{"formula": "NaMnBr3", "sg": "R-3", "xc": "ML-r2SCAN", "shear modulus [GPa]": 10.7}
{"formula": "K2Pb4O7(001) slab", "sg": "P-1", "case": "from the bulk band edges", "xc": "ML-r2SCAN", "ionization potential [eV]": 5.37}
{"formula": "LaMg7Zn5", "sg": "Imm2", "xc": "ML-r²SCAN, quasi-harmonic to first order", "mean linear thermal expansion at 300 K by r2SCAN [10⁻⁶/K]": 19.1}
{"formula": "Ga32BAs16P15", "sg": "Cmm2", "xc": "ML-PBEsol", "shear modulus [GPa]": 47.0}
{"formula": "a-Si0.47Na0.24B0.18Hf0.11O1.55", "xc": "ML-r²SCAN+rVV10", "remark": "a learned potential made the glass", "Young's modulus [GPa]": 55}
{"formula": "TaFeTe4 (2L)", "xc": "ML-r²SCAN+rVV10", "remark": "this method failed a lab check", "work of separation [J/m²]": 0.360}
{"formula": "fcc palladium", "case": "V as a dilute alloying solute", "xc": "ML-r2SCAN", "heat of solution from its element [eV]": -1.54}
{"formula": "YAB", "sg": "R32", "case": "Mg on the Y site (Mg_Y)", "xc": "ML-DD-RSH-CAM", "remark": "further charges may be stable", "transition level above valence band (0/-1) [eV]": 2.12}